# ML estimates for real and hypothetical materials

W2Ta5Ti [I4/mmm, #139] by ML-r²SCAN -> incompressibility 211 GPa
La2MgAgO6 [R-3] by ML-r2SCAN+U+rVV10 -> incompressibility 145 GPa
In2NbHf [P4/mmm, #123] by ML-r²SCAN -> incompressibility 120 GPa
CuC5 [Cmcm, #63] by ML-r2SCAN+rVV10 -> incompressibility 148 GPa
Zn5Ga4V [R-3m, #166] by ML-r²SCAN -> incompressibility 87 GPa
GaZrSe [P4/nmm] by ML-r²SCAN -> incompressibility 105 GPa
La3NTeCo [P21/m] by ML-r2SCAN+rVV10 -> incompressibility 54 GPa
Mn2VSbO6 [P21/c] by ML-r2SCAN+U -> incompressibility 184 GPa
Ir5Cr3 [Amm2, #38] by ML-r²SCAN -> incompressibility 265 GPa
Be2Ca2IrFe2 [Cmmm, #65] by ML-r²SCAN -> incompressibility 63 GPa
Cs2WS4 [R3m] by ML-r2SCAN+rVV10 -> incompressibility 16.0 GPa
InAuGa2 [P21/m] by ML-r²SCAN -> incompressibility 71 GPa